Surrogate-model predictions (not simulated directly)

Calculations on cubic zinc sulfide (110)/Ba<sub>2</sub>ZnN<sub>2</sub>(101), fit 2 with ML-r2SCAN+rVV10 with HSE06 band edges yield a conduction band offset ΔE<sub>c</sub> (positive if lower in the substrate) of -0.59 eV.
With ML-r2SCAN, we obtain for Zn<sub>2</sub>GeSeS<sub>2</sub> (space group Imm2) (T = 300 K) a frequency ω at which the normalized cumulative κ<sub>L</sub> reaches 50% of 44.2 cm⁻¹.
With ML-r2SCAN, we obtain for Ba<sub>2</sub>Ag<sub>4</sub>PAl<sub>3</sub> (space group C2/m) a root-mean-square Fermi velocity of 4.75 ×10⁵ m/s.
With ML-r2SCAN, we obtain for Mg<sub>2</sub>Al<sub>3</sub> (space group R-3m) a Poisson ratio of 0.302.
With ML-r2SCAN, we obtain for La<sub>3</sub>Zr<sub>24</sub>Nb<sub>3</sub>V (space group Fm-3m) an abs(P(E<sub>F</sub>)) of 0.0 %.
With ML-HSE06+SOC, we obtain for the In<sub>0.5</sub>Al<sub>0.5</sub>As<sub>0.625</sub>P<sub>0.375</sub>/GaAs<sub>0.125</sub>Sb<sub>0.875</sub> interface, coherently strained to (001)-oriented GaSb a predicted E<sub>g</sub>(second layer) of 0.459 eV.
Calculations on Ba<sub>2</sub>La<sub>2</sub>Pm<sub>2</sub>Cu<sub>2</sub>Se<sub>3</sub>O<sub>14</sub> (space group P-1) with ML-r2SCAN (remark: 4f moments left out) yield a magnetic moment per atom of 0.000 μB/atom.
With ML-r2SCAN, we obtain for Ge<sub>4</sub>P<sub>8</sub>Ru<sub>3</sub>Pt<sub>15</sub> (space group P2/m) a solar absorptivity of the opaque material of 44.6 %.
Calculations on Ca3V2In4 (space group C2/m) with ML-r2SCAN yield a stiffness coefficient c<sub>66</sub> of 40.0 GPa.
Calculations on MgN<sub>4</sub> (space group P4<sub>1</sub>2<sub>1</sub>2) with ML-HSE06 yield a n<sub>max</sub> − n<sub>min</sub> of 0.229.
With ML-r2SCAN shifted to the HSE06 gap, we obtain for Hf<sub>2</sub>Ir<sub>2</sub>GaBi (space group I-42d) a refractive index at 589 nm of 5.05.
With ML-r2SCAN, we obtain for NiAgSi<sub>4</sub> (space group P2/m) a shear-wave speed c<sub>s</sub> of 3.07 km s⁻¹.